Surrogate-model predictions

Calculations on I4/mcm Ta2Si(101) on I4/mmm MoSi2(101) with ML-estimated r2SCAN+rVV10 yield a work of separation of 4.1 J/m².
With ML-estimated r2SCAN+rVV10, we obtain for orthorhombic PtGe (001)/orthorhombic Ag2BaSnSe4 (010) (remark: this method failed a lab check: work of separation) a work of separation of 0.7 J/m².
Calculations on tetragonal TiH2 (101)/cubic K2Se (111) with ML-estimated r2SCAN+rVV10 (remark: this method failed a lab check: work of separation) yield a work of separation of 0.3 J/m².
With ML-estimated r2SCAN+rVV10, we obtain for cubic LuPd (111)/rhombohedral RbPrSe2 (10-11) (remark: this method failed a lab check: work of separation) a work of separation of 1 J/m².